Estimates, from a fitted model

Columns: ML-estimated bandgap [eV]; ML-estimated Debye temperature [K]
Na2TeI2Br4 is 1.85 130
TlBr0.3I0.7 is 2.57 110
NaZnPS4 is 3.39 260
Li2SrGeO4 is 5.73 490
YLiTe3O8 is 3.87 290
HfSr2Ge2O8 is 5.03 370
Pb0.94Ba0.06BiO2Cl is 2.60 200
Sn0.98Ge0.02F4 is 6.12 340
Li0.07Ag0.93InSe2 is 1.35 170
sodium zirconium copper oxide (NaZr2Cu3O6) is 3.26 390
CsB3As2O10 is 5.21 390
Na0.96K0.04ScO2 is 5.98 650
SnHgLi2Te3Se is 0.80 160
barium zinc cadmium fluoride (BaZn0.94Cd0.06F4) (Cmc2_1) is 7.21 300
As0.1Zr0.9Se2 (P-3m1) is 1.00 220
ZnTl2SiS4 is 2.67 180
CeS0.75Se0.25F is 2.11 320
manganese gallium mercury sulfide (MnGa4HgS8) is 2.77 260
AuInSrO3F2 is 2.56 290
cadmium iron fluoride (CdFeF5) is 3.79 340
scandium gallium nitride (Sc0.71Ga0.29N) is 2.22 690
Na0.95Rb0.05Cl is 8.35 300
In2Ag3Bi5O12 is 2.40 240
VNaSO6 (P2_12_12_1) is 2.40 400
Gd1.95La0.05GeO5 is 5.50 360
CdAg2GeSe4 is 1.42 180
MnSiTe4 (Cmc2_1) is 0.58 170
potassium cerium copper sulfide (K2Ce4Cu4S9) is 1.70 270
rubidium iron oxide (Rb4FeO3) (P-1) is 1.85 200
Nb2Rb3GeS11 is 2.05 210
Nd4GaTe9Sb is 0.66 200
Li3Y3Si3Bi2Se15 is 1.48 220